BaCo2Si2 [I4/mmm], (001) surface
functional: ML-DFT-r2SCAN
surface energy: 0.91 J/m2

amorphous Nb0.6Ta0.4O2.5/Ge interface
functional: ML-r2SCAN with hybrid band edges
remark: a learned potential made the glass; this method failed a lab check
electron barrier: 1.14 eV

Ba0.5Pb0.5Hf0.75Ge0.25O3/AgTaxNb1−xO3 (x = 0.5) heterojunction on Sr0.5Pb0.5TiO3(001)
functional: an ML model of a dielectric-dependent hybrid with spin–orbit coupling
remark: this method failed a lab check
electron barrier from the first layer into the second: -1.39 eV

Sr2RhCa7 [P-4m2]
functional: ML-DFT-r2SCAN
plasma frequency: 2.83 eV

1L BiOCl/ZrTe2
functional: ML-r2SCAN+rVV10 with HSE06 band edges
remark: this method failed a lab check
electron barrier: 0.32 eV

Pa-3 CoS2(100) on Pm-3m HoHg(100)
functional: ML-r2SCAN+rVV10
remark: this method failed a lab check
work of separation: 3.77 J/m²

Y2AuGa3 [Pmm2]
functional: ML-DFT-r2SCAN
plasma frequency: 4.38 eV

amorphous Si0.46Ca0.28Y0.26O0.682N0.605
functional: ML-r2SCAN+rVV10
remark: a learned potential made the glass
Young's modulus: 112 GPa

Al4C2SeS [#82]
functional: ML-DFT-r2SCAN
predicted band gap: 1.90 eV

PtCu4Au3(100) slab [#139]
functional: ML-DFT-r2SCAN
work function: 4.89 eV

CuPd (110)–fluorite-type CeO2 (110) interface
functional: ML-r2SCAN+rVV10 with HSE06 band edges
electron barrier: 1.07 eV

Y2Fe2CuSiC [#123]
functional: ML-DFT-r2SCAN
formation energy: -0.38 eV/atom

Y2Cu4AgSnPd [P2/m]
functional: ML-DFT-r2SCAN
plasma frequency: 4.05 eV

Ba2Ge3Si [#164]
functional: ML-r2SCAN+rVV10
formation energy: -0.55 eV/atom

monolayer MoSSe (Se side down) on Sc(0001)
functional: ML-r2SCAN+rVV10
unrelaxed work of separation: 1.97 J/m²

LiZrTe2 [P-3m1]
functional: ML-r2SCAN+D4
shear modulus: 29.2 GPa